Surrogate-model predictions

We ran estimated hybrid DFT (HSE06) on a complex of a Fe interstitial defect and a K interstitial defect in 4H-SiC and found that its association energy (positive means attraction) for neutral defects is 0.31 eV.